Surrogate-model predictions (not first-principles results).

compound, method, remark, work of adhesion (at most twice the metal's surface energy) [J/m²]
Ag(111) on W₂B(101), ML-r²SCAN+rVV10, this method failed a lab check, 2.51
K(110) on VN(110), ML-r²SCAN+rVV10, this method failed a lab check, 0.267
Ce(001) on MgO(001) (rock salt structure), ML-r²SCAN+rVV10, this method failed a lab check, 0.79
Pt(111) on Ta-ended tungsten carbide-type TaN(0001), ML-r²SCAN+rVV10, this method failed a lab check, 4.17
CoAl(110) on HfSiO₄(100), ML-r²SCAN+rVV10, this method failed a lab check, 0.98
Cd(0001) on HfSi₂(101), ML-r²SCAN+rVV10, this method failed a lab check, 0.91
Ni(001) on CaTiO3(100) (orthorhombic perovskite structure), ML-r²SCAN+rVV10, this method failed a lab check, 1.59
Tl(0001) on Ta₂C(011̄1), ML-r²SCAN+rVV10, this method failed a lab check, 0.93
Y(0001) on NiGe(111), ML-r²SCAN+rVV10, this method failed a lab check, 2.41
Ni(111) on KTaO₃(110), ML-r²SCAN+rVV10, this method failed a lab check, 1.14
Nb(110) on Mo-ended MoB₂(0001), ML-r²SCAN+rVV10, this method failed a lab check, 5.1
Ru(0001) on Sn-ended Zr₂SnC(0001), ML-r²SCAN+rVV10, this method failed a lab check, 3.56
Co(0001) on SrVO₃(110), ML-r²SCAN+rVV10, this method failed a lab check, 1.54
Mo(110) on Y-ended YB₂(0001), ML-r²SCAN+rVV10, this method failed a lab check, 3.25
Pb(001) on CaTiO3(001) (orthorhombic perovskite structure), ML-r²SCAN+rVV10, this method failed a lab check, 0.444
La(111) on LaAlO₃(101̄0), ML-r²SCAN+rVV10, this method failed a lab check, 1.45